Surrogate-model predictions

At the surrogate r2SCAN level, the Hf–vacancy pair moving on the C sublattice in 3C-silicon carbide (space group F-43m, cubic) (charge state +4) shows a migration barrier of 5.53 eV.
At the ML-predicted HSE06 level, S_O–Sc_Hf in ferroelectric orthorhombic hafnium oxide shows an E_b (energy released on pairing) for (S_O–Sc_Hf)³⁻ formed from S_O²⁻ + Sc_Hf⁻ of 0.1 eV.
At the surrogate HSE06 level, Ba_Zr–Y_Hf in ordered Hf0.5Zr0.5O2 (space group Pc, monoclinic) (atomically ordered alloy) (remark: shallow levels aren't counted) shows a (+/0) thermodynamic transition level above the valence band edge of 0.68 eV.
According to ML-estimated HSE06, Y_Al–V_Al in theta-alumina has an E_b (energy released on pairing) for E_F = E_v + E_g/2 of 0.45 eV.
At the ML-estimated r2SCAN level, W diffusing interstitially in diamond-cubic silicon (space group Fd-3m, cubic) (charge state 0) shows a migration barrier of 1.95 eV.